Surrogate-model predictions

compound & functional & remark & work of separation [J/m²] \\
\hline
film of AlB2-type ThNi2(10-10) on FeSi-type PdGa(110) & surrogate r2SCAN+rVV10 & - & 3.7 \\
film of monoclinic Ni5Ge3(100) on tetragonal PbClF(001) & surrogate r2SCAN+rVV10 & this method failed a lab check: work of separation & 0.7 \\
P4/mmm FeNi(101) on Fm-3m CeO2(111) & surrogate r2SCAN+rVV10 & this method failed a lab check: work of separation & 2.2 \\
film of orthorhombic Pd2B(010) on orthorhombic BaCl2(100) & surrogate r2SCAN+rVV10 & this method failed a lab check: work of separation & 0.8 \\